Estimates, from a fitted model

For each compound: ML-estimated lattice parameter c [nm]; ML-estimated Debye temperature [K]; ML-estimated rigidity [GPa]; ML-estimated heat of formation [eV per atom]
tetragonal BaCa4Si3 (barium calcium silicide) (P4/mmm): 1.159 319 27 -0.53
Yb2Ni12As7 (P-6): 0.3419 319 56 -0.55
hexagonal SrBe2AuO3Br3 (P63): 1.100 211 16 -1.92
NdIn4Ir6 (P-6m2): 0.674 235 59 -0.33
tetragonal SrGdMn2O5 (strontium gadolinium manganese oxide) (P4/nmm): 0.782 414 68 -2.80
trigonal RbSrCrF6 (rubidium strontium chromium fluoride) (P-31c): 0.914 304 21 -3.44
tetragonal Nd0.06Pr0.94B2Rh2C (I4/mmm): 1.058 373 61 -0.59
tetragonal PrIrGe (praseodymium iridium germanide) (P4/nmm): 0.674 243 40 -0.90
tetragonal BaCo2Sb2 (barium cobalt antimonide) (I4/mmm): 1.424 246 33 -0.46
tetragonal Ag2WS4 (silver tungsten sulfide) (I-42m): 0.964 153 9 -0.35
tetragonal Tl2NiGeS4 (I-42m): 0.717 191 14 -0.46
tetragonal Ca2BeSi2Se7 (P-421m): 0.661 252 21 -1.20
SmAgSeH (P4/nmm): 0.909 247 33 -1.05
CoZr2Bi2Rh (I-42d): 0.857 292 62 -0.66
trigonal TaTl2F6 (tantalum thallium fluoride) (P-3m1): 0.525 130 7.8 -2.75
hexagonal La3MnAlS7 (lanthanum manganese aluminum sulfide) (P63): 0.590 283 30 -2.04
hexagonal Gd-Co-Nb compound GdCo3Nb2 (P6/mmm): 0.610 320 59 -0.20
hexagonal Ca3KSb5 (calcium potassium antimonide) (P63/mcm): 0.868 199 17 -0.78
rhombohedral Ca1.47Mg0.987Fe0.01Mn0.002C1.531O6 (R-3): 1.213 547 43 -2.59
hexagonal RbScCl3 (rubidium scandium chloride) (P63/mmc): 1.014 204 11 -2.26
DyVTe4 (I41/amd): 0.766 171 17 -0.80
tetragonal TaNbFe2O8 (tantalum niobium iron oxide) (P42/mnm): 0.819 518 80 -2.46
tetragonal SPd2Si2 (I4/mmm): 1.086 301 43 -0.54
tetragonal TiSiAs2O9 (P4/ncc): 0.937 448 42 -2.20
hexagonal Hf-Yb compound Hf0.7Yb0.3 (P63/mmc): 0.888 185 33 -0.06
tetragonal YbPtP2 (ytterbium platinum phosphide) (P4/nmm): 0.973 263 49 -1.05
HoCu8.49Ga3.51 (I4/mmm): 0.819 334 54 -0.24
tetragonal KFe2P2 (potassium iron phosphide) (I4/mmm): 1.382 340 35 -0.56
tetragonal NdFe2P2 (neodymium iron phosphide) (I4/mmm): 1.052 407 71 -0.97
tetragonal Sr2.97Ba0.03Ti2O7 (strontium barium titanium oxide) (I4/mmm): 2.182 523 80 -3.41
trigonal Lu2CBr2 (P-3m1): 1.202 207 24 -1.54
tetragonal Ti-Fe-Al compound TiFe4Al8 (I4/mmm): 0.593 553 80 -0.37